# ML estimates for materials that may not exist (not simulated directly)

Crystal	Symmetry	Method	Result
tetragonal PdPtVHf	P4mm, #99	ML-DFT (r2SCAN)	energy of the lowest plasmon mode 12.3 eV
monoclinic CaSr2Mg3Te6	C2/m, #12	ML-r2SCAN+rVV10	single-crystal elastic constant C66 24.3 GPa
tetragonal AlZn8La2	P4/mmm, #123	ML-DFT (r2SCAN)	figure of merit ρ0λ 15.8 ×10⁻¹⁶ Ω m²
tetragonal Pd16Zr9Cu9	P-42m, #111	ML-DFT (r2SCAN)	longitudinal sound velocity vL 4.88 km/s
monoclinic Zn16HgMg7S24	Pm, #6	ML-DFT (r2SCAN)	single-crystal elastic constant C13 47 GPa
orthorhombic LiRbSe3	Cmc2_1, #36	ML-r2SCAN+rVV10	energy spacing of the two uppermost valence bands 0.147 eV
tetragonal Pd2Ca5Ge	I4/mcm, #140	ML-DFT (r2SCAN)	solar absorptance αs (opaque) 46.9 %
tetragonal KNaH2Cl4	I422, #97	ML-DFT (r2SCAN)	c-axis electron effective mass 0.45 m_0